Estimated by a model fitted to DFT

wurtzite AlN (P63mc), Cd_Al-Mn_i complex; surrogate HSE06; binding energy (positive if they attract) (Cd_Al(-1) + Mn_i(+2) → Cd_Al–Mn_i(+1)) 1.57 eV
baddeleyite (ZrO2), Nb at a Zr site beside a Li_Zr substitution; ML-HSE06; complex binding energy, Li_Zr(-1) + Nb_Zr(+1) → Li_Zr–Nb_Zr(0) 0.41 eV
Si2N2O (Cmc21), single Co interstitial immediately neighbouring Cl at a site normally held by N; ML-predicted HSE06; binding energy (positive if they attract) (Fermi level at the valence band's top) -2.48 eV
bixbyite In2O3, Mg occupying one In site with substitutional S on the O site as its nearest neighbour; surrogate HSE06; pair binding energy for a Fermi level at the conduction band's bottom 0.23 eV
cubic GaAs, Al on Ga's site next to interstitial N; ML-HSE06; stabilization energy of the pair in Al_Ga(0) + N_i(+1) → Al_Ga–N_i(+1) 0.33 eV
β-Ga2O3, Ag_Ga-K_i complex; ML-predicted HSE06; binding energy at E_F = the host's own trapped hole's level 0.09 eV
diamond cubic Si, Sb_Si-Zn_Si complex; ML-predicted HSE06; binding energy (positive if they attract) (Fermi level at mid-gap) 1.14 eV
quartz (SiO2) (P3221), interstitial Fe next to interstitial Na; surrogate HSE06; binding energy for E_F pinned at the conduction band's bottom 0.79 eV
HfO2 (Pca21), Ba on Hf's site next to Si on O's site; surrogate HSE06; binding energy (positive if they attract) (Ba_Hf(-2) + Si_O(0) → Ba_Hf–Si_O(-2)) 0.99 eV
bulk 2H-WS2, Hf on W's site next to interstitial Mn; ML-HSE06; charge-conserving binding energy for Hf_W(-2) + Mn_i(+1) → Hf_W–Mn_i(-1) 1.38 eV
HfZrO4 (Pc), P substituting for O and the Co interstitial on neighbouring sites, an ordered alloy; estimated HSE06; stabilization energy of the pair in P_O(+5) + Co_i(+2) → P_O–Co_i(+7) -0.99 eV
alpha-Al2O3 (R-3c), complex of Hf in place of one Al atom and interstitial Li; ML-HSE06; charge-conserving binding energy for Hf_Al(0) + Li_i(+1) → Hf_Al–Li_i(+1) 0.35 eV
4H-SiC (P63mc), Ge on Si's site next to O on Si's site; ML-HSE06; binding energy (positive if they attract) (between neutral defects) 0.24 eV
Ge-I, 1NN complex of N at a site normally held by Ge with interstitial F; ML-estimated HSE06; binding energy (positive if they attract) (Fermi level at mid-gap) 1.06 eV
cubic BN, Al on B's site next to P on B's site; ML-estimated HSE06; pair binding energy at total charge -2 0.68 eV
zinc-blende InP (F-43m), nearest-neighbor pair of tungsten in place of one indium atom and substitutional germanium on the indium sublattice; ML-HSE06; complex binding energy, Ge_In(+1) + W_In(+1) → Ge_In–W_In(+2) -0.22 eV